Machine-learning estimates, not calculations

Task: estimate the ML-predicted DFT-HSE06 result for the vacancy-cobalt pair (V_{O}–Coᵢ) in ordered Hf₀.₅Zr₀.₅O₂ (No. 7) (atomically ordered alloy) (remark: shallow levels aren't counted).
Answer: E(+/0) - E_VBM 4.29 eV

Q: What does ML-estimated DFT-HSE06 give for the carbon-hydrogen pair (C_{Mg}–Hᵢ) in MgO (magnesium oxide)?
A: The complex binding energy (positive = bound) for C_{Mg} (q = 0) + Hᵢ (q = +1) → (C_{Mg}-Hᵢ) (q = +1) is 3.59 eV.

Task: estimate the ML-predicted DFT-r2SCAN result for Pt migration by the vacancy mechanism in NiSi (Pnma) (orthorhombic, on Si's site, paired with a vacancy of Si).
Answer: migration barrier 1.89 eV

Q: What does ML-DFT-HSE06 give for Si on Al's site next to interstitial Li in zinc-blende AlAs (F-43m)?
A: The complex binding energy (positive = bound) for neutral pair from neutral constituents is 0.09 eV.

Q: What does ML-estimated DFT-r2SCAN give for Siᵢ diffusion in polar orthorhombic hafnium oxide (No. 29) (q = -2)?
A: The migration barrier is 0.97 eV.

Task: estimate the ML-predicted DFT-HSE06 result for the chlorine-oxygen pair (Clᵢ–Oᵢ) in AlN (aluminum nitride).
Answer: complex binding energy (positive = bound) for Clᵢ (q = -1) + Oᵢ (q = -2) → (Clᵢ-Oᵢ) (q = -3) -0.14 eV

Q: What does estimated DFT-HSE06 give for the manganese-zirconium pair (Mn_{Ge}–Zr_{Ge}) in rutile germanium dioxide (No. 136) (remark: shallow levels aren't counted)?
A: The E(0/-) - E_VBM is 2.43 eV.

Q: What does ML-estimated DFT-HSE06 give for Al on Si's site next to Ca on Si's site in beta-Si3N4 (P63/m)?
A: The complex binding energy (positive = bound) for n-type limit, EF = Ec is -1.31 eV.

Task: estimate the ML-estimated DFT-HSE06 result for As on Te's site next to I on Te's site in zinc-blende CdTe (F-43m).
Answer: complex binding energy (positive = bound) for As_{Te} (q = +1) + I_{Te} (q = +1) → (As_{Te}-I_{Te}) (q = +2) -0.01 eV

Q: What does surrogate DFT-HSE06 give for the silver-tantalum pair (Ag_{Si}–Ta_{Si}) in sinoite (disilicon dinitride oxide)?
A: The complex binding energy (positive = bound) for p-type limit, EF = Ev is 0.32 eV.

Task: estimate the surrogate DFT-HSE06 result for the zinc-chlorine pair (Zn_{Ga}–Clᵢ) in β-gallium oxide (No. 12) (remark: shallow levels aren't counted).
Answer: E(-/2-) - E_VBM 4.03 eV

Q: What does estimated DFT-HSE06 give for Cu on Si's site next to S on C's site in 4H-SiC (P63mc)?
A: The complex binding energy (positive = bound) for neutral pair from neutral constituents is 6.23 eV.

Q: What does estimated DFT-HSE06 give for the selenium-vacancy pair (Se_{N}–V_{Ga}) in GaN (gallium nitride)?
A: The complex binding energy (positive = bound) for Se_{N} (q = +1) + V_{Ga} (q = -2) → (Se_{N}-V_{Ga}) (q = -1) is 2.91 eV.

Q: What does ML-DFT-HSE06 give for the germanium-indium pair (Ge_{Zn}–In_{Zn}) in ZnO (zinc oxide)?
A: The complex binding energy (positive = bound) for Ge_{Zn} (q = +2) + In_{Zn} (q = +1) → (Ge_{Zn}-In_{Zn}) (q = +3) is -0.9 eV.

Q: What does surrogate DFT-HSE06 give for the germanium-silicon pair (Ge_{Zr}–Si_{Zr}) in monoclinic zirconia?
A: The complex binding energy (positive = bound) for neutral pair from neutral constituents is 0.61 eV.

Task: estimate the ML-DFT-HSE06 result for the calcium-zirconium pair (Ca_{Ti}–Zr_{Ti}) in anatase titanium dioxide (No. 141) (remark: shallow levels aren't counted).
Answer: E(+/0) - E_VBM 0.76 eV

Q: What does ML-predicted DFT-HSE06 give for the beryllium-gallium pair (Be_{Si}–Ga_{Si}) in quartz (silica) (No. 154)?
A: The complex binding energy (positive = bound) for Be_{Si} (q = 0) + Ga_{Si} (q = -1) → (Be_{Si}-Ga_{Si}) (q = -1) is 0.93 eV.

Task: estimate the ML-predicted DFT-r2SCAN result for V_{Au}-mediated Ag_{Au} diffusion in Au (gold).
Answer: migration barrier 0.84 eV

Q: What does ML-estimated DFT-HSE06 give for the boron-hafnium pair (B_{Al}–Hf_{Al}) in alpha-alumina?
A: The complex binding energy (positive = bound) for p-type limit, EF = Ev is -0.15 eV.

Q: What does ML-predicted DFT-HSE06 give for the chromium-lithium pair (Crᵢ–Liᵢ) in Si (silicon)?
A: The complex binding energy (positive = bound) for neutral pair from neutral constituents is 0.34 eV.

Q: What does ML-DFT-HSE06 give for the gallium-hafnium pair (Ga_{La}–Hf_{La}) in rhombohedral lanthanum aluminate (No. 167) (remark: shallow levels aren't counted)?
A: The E(2+/+) - E_VBM is 0.12 eV.

Task: estimate the ML-predicted DFT-r2SCAN result for Cᵢ diffusion in bixbyite scandium oxide (No. 206) (q = 0).
Answer: migration barrier 2.22 eV

Q: What does surrogate DFT-HSE06 give for Gaᵢ diffusion in fluorite-type calcium fluoride (No. 225) (q = +1)?
A: The migration barrier is 1.17 eV.

Task: estimate the ML-estimated DFT-HSE06 result for the carbon-chromium pair (C_{O}–Crᵢ) in tetragonal strontium titanate (No. 140) (remark: shallow levels aren't counted).
Answer: E_CBM - E(2+/+) 0.84 eV

Q: What does estimated DFT-HSE06 give for a defect pair of tin at the gallium position and an interstitial vanadium atom in InGaZnO₄ (IGZO) (No. 10) (atomically ordered alloy) (remark: shallow levels aren't counted)?
A: The E_CBM - E(3+/2+) is 0.92 eV.

Task: estimate the ML-estimated DFT-HSE06 result for B on C's site next to Si on C's site in C (Fd-3m).
Answer: complex binding energy (positive = bound) for B_{C} (q = -1) + Si_{C} (q = 0) → (B_{C}-Si_{C}) (q = -1) -1.37 eV

Task: estimate the ML-predicted DFT-r2SCAN result for Seᵢ diffusion in zircon-type hafnium silicate (No. 141) (q = 0).
Answer: migration barrier 0.42 eV

Q: What does ML-predicted DFT-r2SCAN give for V_{W}-mediated F_{W} diffusion in W (tungsten)?
A: The migration barrier is 1.61 eV.

Task: estimate the ML-predicted DFT-HSE06 result for C migration by the interstitial mechanism in GaAs (F-43m) (zinc-blende, charge +2).
Answer: migration barrier 1.07 eV

Q: What does ML-DFT-r2SCAN give for V_{P}-mediated C_{P} diffusion in GaP (gallium phosphide) (q = -2)?
A: The migration barrier is 2.63 eV.

Task: estimate the estimated DFT-HSE06 result for the sulfur-titanium pair (S_{O}–Ti_{Sn}) in rutile tin dioxide.
Answer: complex binding energy (positive = bound) for S_{O} (q = +2) + Ti_{Sn} (q = 0) → (S_{O}-Ti_{Sn}) (q = +2) 0.62 eV

Task: estimate the ML-estimated DFT-HSE06 result for the beryllium-carbon pair (Beᵢ–Cᵢ) in ZnSe (zinc selenide).
Answer: complex binding energy (positive = bound) for Beᵢ (q = +2) + Cᵢ (q = 0) → (Beᵢ-Cᵢ) (q = +2) 0.81 eV